crystal, space group, case, functional, remark, result
"W3In on top of a-HfO2, with 4.5 O/nm² at the interface", -, -, ML-r²SCAN, a learned potential made the glass; this method failed a lab check, WF_eff 4.41 eV
tetragonal TlLi2AsS4, I-42m, S-site I (I_{S}), ML-HSE, further charges may be stable, ε(-/0) − E_v 1.50 eV
tetragonal Ni6Zn2MgAs3P3, I4mm, -, ML-HSE, -, estimated band gap 0.00 eV
amorphous Ge0.85Te0.15O2, -, -, ML-r²SCAN+rVV10, a learned potential made the glass, ΔE_form -1.63 eV atom⁻¹